# Output of a DFT surrogate for possibly hypothetical materials (not calculations)

When the LaScO3/LaGaO3 heterojunction on a (001) Sr0.5Pb0.5SnO3 substrate is calculated with an ML model of a dielectric-dependent hybrid + SOC (remark: this method failed a lab check), the Ec(LaGaO3) - Ec(LaScO3) is -0.8 eV.
When the PbTi0.5Hf0.5O3/Sr0.5Ba0.5TiO3 heterojunction on a (001) Ba0.5Sr0.5HfO3 substrate is calculated with an ML model of a dielectric-dependent hybrid + SOC (remark: this method failed a lab check), the Ec(Ba0.5Sr0.5TiO3) - Ec(PbHf0.5Ti0.5O3) is -0.6 eV.